The ML-estimated second-order elastic constant C44 of Sm₀.₀₈Y₀.₉₂CuAs₂ has a value of 41 gigapascals. The ML-estimated second-order elastic constant C44 of V₀.₃₈₈₄Fe₁.₅₅₃₆P₀.₀₃₅O₃ has a value of 58 gigapascals.